Surrogate-model predictions for possibly hypothetical materials (not simulated directly).

FePd5Mn6 [Immm] was studied in ML-DFT (r2SCAN), where its energy width ΔE of the hyperbolic window equals 0.00 eV.
K$_3$Ru$_2$Cl$_9$ [P6$_3$/mmc] was studied in ML-r2SCAN+SOC, where its conduction-band spin-splitting coefficient α equals 0.000 eV Å.
ScNa(CO3)2 [C2/c, No. 15] was studied in ML-DFT (r2SCAN), where its electron polaron mass equals 6 m_e.
Within ML-r2SCAN+rVV10, S$_{22}$H$_8$Br$_8$ [P$\bar{1}$] is found to have a V/N of 23 A^3/atom.
Within ML-DFT (r2SCAN), HoAu$_2$Co$_2$ [I4/mmm] is found to have a resistivity–mean free path product (ρλ) of 19 ×10⁻¹⁶ Ω m².
Ho$_8$Mg$_3$TiNi$_8$ [P6/mmm] was studied in ML-r2SCAN+rVV10, where its DOS(E$_F$) equals 0.7 per eV per atom.
Within ML-DFT (r2SCAN), Hf$_{36}$Zr$_2$Al$_{21}$Ir$_7$N$_2$ [P31m] is found to have an elastic anisotropy (universal index) of 0.14.
Within ML-DFT (r2SCAN), SrRhPdSnAs [P4/nmm] is found to have an elastic stiffness C12 of 64 GPa.